double-layer LaI2 was studied in ML-r²SCAN+rVV10 (remark: this method failed a lab check), where its work of separation equals 0.211 J/m².

double-layer TaRhSe4 was studied in ML-r²SCAN+rVV10 (remark: this method failed a lab check), where its work of separation equals 0.341 J/m².

Within ML-r²SCAN+rVV10, bilayer CdCl2 (remark: this method failed a lab check) is found to have a work of separation of 0.181 J/m².

Within ML-r²SCAN+rVV10, double-layer AlSnTe (remark: this method failed a lab check) is found to have a work of separation of 0.234 J/m².

Within ML-r²SCAN+rVV10, double-layer MoCu2Nb4 (remark: this method failed a lab check) is found to have a work of separation of 0.404 J/m².

Within ML-r²SCAN+rVV10, double-layer MoNI3 (remark: this method failed a lab check) is found to have a work of separation of 0.216 J/m².

bilayer HgCl2 was studied in ML-r²SCAN+rVV10 (remark: this method failed a lab check), where its work of separation equals 0.275 J/m².

double-layer Nb3RhSe8 was studied in ML-r²SCAN+rVV10 (remark: this method failed a lab check), where its work of separation equals 0.356 J/m².

Within ML-r²SCAN+rVV10, double-layer NbRuTe4 (remark: this method failed a lab check) is found to have a work of separation of 0.372 J/m².

Within ML-r²SCAN+rVV10, double-layer Ga2SiTe (remark: this method failed a lab check) is found to have a work of separation of 0.307 J/m².

double-layer NbNTe4 was studied in ML-r²SCAN+rVV10 (remark: this method failed a lab check), where its work of separation equals 0.326 J/m².

double-layer KF(H2O)2 was studied in ML-r²SCAN+rVV10 (remark: this method failed a lab check), where its work of separation equals 0.563 J/m².

double-layer CaPSe3 was studied in ML-r²SCAN+rVV10 (remark: this method failed a lab check), where its work of separation equals 0.215 J/m².

bilayer CrBr3 was studied in ML-r²SCAN+rVV10 (remark: this method failed a lab check), where its work of separation equals 0.202 J/m².

double-layer Hf5P2S4 was studied in ML-r²SCAN+rVV10 (remark: this method failed a lab check), where its work of separation equals 0.386 J/m².

Within ML-r²SCAN+rVV10, bilayer NbOsTe4 (remark: this method failed a lab check) is found to have a work of separation of 0.374 J/m².

double-layer BiCl3 was studied in ML-r²SCAN+rVV10 (remark: this method failed a lab check), where its work of separation equals 0.192 J/m².

bilayer LiAuI4 was studied in ML-r²SCAN+rVV10 (remark: this method failed a lab check), where its work of separation equals 0.247 J/m².

bilayer CoSb2F12 was studied in ML-r²SCAN+rVV10 (remark: this method failed a lab check), where its work of separation equals 0.295 J/m².

double-layer Mo6AgTe6 was studied in ML-r²SCAN+rVV10 (remark: this method failed a lab check), where its work of separation equals 0.348 J/m².

Within ML-r²SCAN+rVV10, bilayer Pd3Ge2Te2 (remark: this method failed a lab check) is found to have a work of separation of 0.541 J/m².

double-layer Ta3RhSe8 was studied in ML-r²SCAN+rVV10 (remark: this method failed a lab check), where its work of separation equals 0.342 J/m².

double-layer TaSe4I was studied in ML-r²SCAN+rVV10 (remark: this method failed a lab check), where its work of separation equals 0.271 J/m².

double-layer NbPd2Te2 was studied in ML-r²SCAN+rVV10 (remark: this method failed a lab check), where its work of separation equals 0.387 J/m².

Within ML-r²SCAN+rVV10, double-layer V3SBr7 (remark: this method failed a lab check) is found to have a work of separation of 0.224 J/m².

Within ML-r²SCAN+rVV10, double-layer CoTe2Br (remark: this method failed a lab check) is found to have a work of separation of 0.406 J/m².

Within ML-r²SCAN+rVV10, double-layer Ta2S (remark: this method failed a lab check) is found to have a work of separation of 0.622 J/m².

Within ML-r²SCAN+rVV10, double-layer TiCl2 (remark: this method failed a lab check) is found to have a work of separation of 0.198 J/m².

Within ML-r²SCAN+rVV10, double-layer Y2Se3 (remark: this method failed a lab check) is found to have a work of separation of 0.270 J/m².

double-layer GeNb2Te4 was studied in ML-r²SCAN+rVV10 (remark: this method failed a lab check), where its work of separation equals 0.331 J/m².

Within ML-r²SCAN+rVV10, bilayer ZrOSe (remark: this method failed a lab check) is found to have a work of separation of 0.329 J/m².